the In0.1875Ga0.8125P0.5Sb0.5/In0.3125Al0.6875As0.125P0.875 interface, strained to Al0.1875Ga0.8125P (001) was studied in ML-HSE06 + SOC (remark: this method failed a lab check), where its VBO (In0.1875Ga0.8125P0.5Sb0.5 relative to In0.3125Al0.6875As0.125P0.875) equals 1.4 eV.

the In0.375Ga0.625As0.9375Sb0.0625/Cd0.125Mg0.875S0.25Te0.75 interface, strained to InP (001) was studied in ML-HSE06 + SOC (remark: this method failed a lab check), where its VBO (In0.375Ga0.625As0.9375Sb0.0625 relative to Cd0.125Mg0.875S0.25Te0.75) equals 0.6 eV.

Within ML-HSE06 + SOC, the In0.5Ga0.5As0.375P0.625/MgS0.625Se0.125Te0.25 interface, strained to GaAs (001) (remark: this method failed a lab check) is found to have a VBO (In0.5Ga0.5As0.375P0.625 relative to MgS0.625Se0.125Te0.25) of 0.9 eV.

Within ML-HSE06 + SOC, the In0.25Al0.75N/In0.125Al0.375Ga0.5N interface, strained to Al0.3125Ga0.6875N (0001) (remark: this method failed a lab check) is found to have a VBO (In0.25Al0.75N relative to In0.125Al0.375Ga0.5N) of -0.1 eV.

Within ML-HSE06 + SOC, InP/InAs0.5Sb0.5 on GaAs(001) (remark: this method failed a lab check) is found to have a VBO (InP relative to InAs0.5Sb0.5) of -1.2 eV.

the ZnSe0.4375Te0.5625/In0.125Al0.6875Ga0.1875As0.625Sb0.375 interface, strained to Cd0.9375Mg0.0625S (110) was studied in ML-HSE06 + SOC (remark: this method failed a lab check), where its VBO (ZnSe0.4375Te0.5625 relative to In0.125Al0.6875Ga0.1875As0.625Sb0.375) equals -0.5 eV.

the GaP/In0.1875Al0.375Ga0.4375P interface, strained to Al0.375Ga0.625P (001) was studied in ML-HSE06 + SOC (remark: this method failed a lab check), where its VBO (GaP relative to In0.1875Al0.375Ga0.4375P) equals 0.1 eV.

the In0.375Al0.25Ga0.375As/In0.25Al0.75P interface, strained to AlP (001) was studied in ML-HSE06 + SOC (remark: this method failed a lab check), where its VBO (In0.375Al0.25Ga0.375As relative to In0.25Al0.75P) equals 1.0 eV.

Within ML-HSE06 + SOC, the MgS0.3125Se0.6875/In0.3125Al0.6875As interface, strained to InP (001) (remark: this method failed a lab check) is found to have a VBO (MgS0.3125Se0.6875 relative to In0.3125Al0.6875As) of -1.7 eV.

the In0.1875Al0.8125Sb/Al0.8125Ga0.1875Sb interface, strained to InAs0.8125Sb0.1875 (001) was studied in ML-HSE06 + SOC (remark: this method failed a lab check), where its VBO (In0.1875Al0.8125Sb relative to Al0.8125Ga0.1875Sb) equals 0.0 eV.

the In0.875Ga0.125As/In0.125Al0.875As0.6875Sb0.3125 interface, strained to In0.125Al0.875Sb (001) was studied in ML-HSE06 + SOC (remark: this method failed a lab check), where its VBO (In0.875Ga0.125As relative to In0.125Al0.875As0.6875Sb0.3125) equals 0.0 eV.

Within ML-HSE06 + SOC, the In0.0625Ga0.9375N/GaN interface, strained to GaN (0001) (remark: this method failed a lab check) is found to have a VBO (In0.0625Ga0.9375N relative to GaN) of 0.1 eV.